Values estimated by a neural network for real and hypothetical materials (not simulated directly).

formula	space group	functional	result
K2AuAsO4	P21/m	ML-r2SCAN meta-GGA	predicted lowest direct bandgap including spin-orbit interaction 2.05 eV
InSeO3F	P-1, triclinic	ML-r2SCAN meta-GGA	shear sound velocity 2.34 km/s
pyrochlore Mn2Y2O7	-	ML-r2SCAN+U	bandwidth of the spin-wave dispersion 27 meV
BiSiO3	R-3	ML-r2SCAN meta-GGA	energy difference between the first and second conduction bands 1.20 eV